Rough figures, taken from calculations and perturbed at random

compound & case & functional & transition level above valence band (0/-1) [eV] \\
\hline
monoclinic HfO$_{2}$ & complex of a La atom occupying a Hf lattice site and a Ta atom occupying a Hf lattice site (La$_{\mathrm{Hf}}$–Ta$_{\mathrm{Hf}}$) & approximate hybrid DFT (HSE06) & 4.87 \\